Crystal  Space group  Method  Electrical resistivity at 300 K [μΩ cm]
cubic AgMgSn  F-43m  ML-r2SCAN  7.2
Y2PSe  P4/mmm  ML-r2SCAN  17.6
hexagonal BPt3Sr  P6/mmm  ML-r2SCAN  15.2
orthorhombic Al2SrZn3  Pnma  ML-PBEsol  33.8
tetragonal Co2KN2  I4/mcm  ML-r2SCAN  32.0
hexagonal Ge8Ni9Sc4Sn3  P6/mmm  ML-PBEsol with spin–orbit coupling  36.8
orthorhombic BaCuGe2  Pnma  ML-r2SCAN  54
cubic HfNi2Si  Fm-3m  ML-r2SCAN  68